Compound & Symmetry & Functional & Remark & Result \\
\hline
CsLiS4Ta2 & No. 164 & ML-HSE06 & - & predicted direct gap E_g^dir 1.73 eV \\
KO8TbW2 & No. 15 & ML-r2SCAN shifted to the HSE06 gap & 4f levels left out & predicted optical absorption onset relative to E_g 0.116 eV \\
AgF6NaSn & No. 163 & ML-r2SCAN shifted to the HSE06 gap & - & Abbe number (ν_d) 55.5 \\
Bi4Br2Rh & No. 12 & ML-r2SCAN with spin–orbit coupling & - & band gap E_g including spin-orbit coupling (r2SCAN) 0.22 eV \\
CuSe4Tl & No. 14 & ML-r2SCAN+rVV10 shifted to the HSE06 gap & - & predicted optical absorption onset relative to E_g 0.173 eV \\
Hg2MnPt4Sn2 & No. 147 & ML-r2SCAN & - & energy advantage of parallel spin alignment over the best alternative arrangement -5 meV per magnetic atom \\
tetragonal YSi2(001)/Zr3Ge(100) interface & - & ML-r2SCAN+rVV10 & - & contact potential difference V_CPD 1.06 eV \\
In2HfGeO6 & R3 & ML-r2SCAN+U shifted to the HSE06 gap & - & Abbe number (ν_d) 14.2 \\